Calculated results with some random noise added

Crystal; System; Functional; Remark; Result
corundum (Al2O3); La_Al-C_O; approximate HSE06; C_O–La_Al(-2) has rearranged away from the named sites; complex binding energy ((C_O-La_Al)²⁻ from C_O²⁻ + La_Al⁰, isolated defects minus complex) 0.44 eV
β-Ga2O3; Mg_Ga-C_O; approximate HSE06; -; complex binding energy ((C_O-Mg_Ga)²⁻ from C_O⁻ + Mg_Ga⁻, isolated defects minus complex) -1.36 eV
AlN; Si_Al-Hf_Al; approximate HSE06; the host may rearrange around Hf_Al–Si_Al(-2); complex binding energy (Fermi energy at the conduction band edge, isolated defects minus complex) 1.59 eV
β-N4Si3; O_N-C_N; approximate HSE06; -; (+/0) charge transition level above the VBM 1.64 eV
GaN; Sc_Ga-Be_Ga; approximate HSE06; -; complex binding energy ((Be_Ga-Sc_Ga)⁻ from Be_Ga⁻ + Sc_Ga⁰, isolated defects minus complex) -0.01 eV
Si; O_i-Sb_Si; approximate HSE06; -; complex binding energy (neutral pair from neutral constituents, isolated defects minus complex) 0.08 eV
zinc-blende BN; Mn interstitial migration, charge state 0, unpaired electrons: 1; approximate HSE06; "If the spin changes on the way, to 3 unpaired electrons, the barrier in r2SCAN could be as low as 1.60 eV; If the spin changes on the way, to 3 unpaired electrons, the barrier in HSE06 could be as low as 1.38 eV"; energy barrier for three-dimensional migration 1.72 eV
tetragonal O3SrTi; Cu interstitial migration, charge state +2, unpaired electrons: 1; approximate r2SCAN; -; energy barrier for three-dimensional migration 1.84 eV